# Output of a DFT surrogate

With ML-DFT-r2SCAN, we obtain for CuMo2NPt (No. 123) a worst-axis resistivity scaling figure of merit ρ_0 × λ of 14.3 ×10⁻¹⁶ Ω m².
With ML-DFT-r2SCAN, we obtain for Ag3Hf (No. 139) a worst-axis resistivity scaling figure of merit ρ_0 × λ of 16.5 ×10⁻¹⁶ Ω m².
Calculations on C3Hf2In3Sc4 (No. 15) with ML-DFT-r2SCAN yield a worst-axis resistivity scaling figure of merit ρ_0 × λ of 116 ×10⁻¹⁶ Ω m².
With ML-DFT-r2SCAN, we obtain for CaLa2Zn3 (No. 123) a worst-axis resistivity scaling figure of merit ρ_0 × λ of 24.4 ×10⁻¹⁶ Ω m².
With ML-DFT-r2SCAN, we obtain for Cu2I5Y5 (No. 12) a worst-axis resistivity scaling figure of merit ρ_0 × λ of 171 ×10⁻¹⁶ Ω m².
With ML-DFT-r2SCAN, we obtain for Ce2MnGe2 (C2/m) a worst-axis resistivity scaling figure of merit ρ_0 × λ of 134 ×10⁻¹⁶ Ω m².
Calculations on Ga3Sc2Zn3 (No. 38) with ML-DFT-r2SCAN yield a worst-axis resistivity scaling figure of merit ρ_0 × λ of 16.1 ×10⁻¹⁶ Ω m².
With ML-DFT-r2SCAN, we obtain for Mg3Sc13 (No. 193) a worst-axis resistivity scaling figure of merit ρ_0 × λ of 46.2 ×10⁻¹⁶ Ω m².
With ML-DFT-r2SCAN, we obtain for Bi4Co4CuFeMn11 (No. 6) a worst-axis resistivity scaling figure of merit ρ_0 × λ of 63 ×10⁻¹⁶ Ω m².
With ML-DFT-r2SCAN, we obtain for Sn3As2Bi (I41/amd) a worst-axis resistivity scaling figure of merit ρ_0 × λ of 13.3 ×10⁻¹⁶ Ω m².
Calculations on O6PtSr2Y (No. 14) with ML-DFT-r2SCAN yield a worst-axis resistivity scaling figure of merit ρ_0 × λ of 53 ×10⁻¹⁶ Ω m².
With ML-DFT-r2SCAN, we obtain for ThNiCu2 (R-3m) a worst-axis resistivity scaling figure of merit ρ_0 × λ of 21.0 ×10⁻¹⁶ Ω m².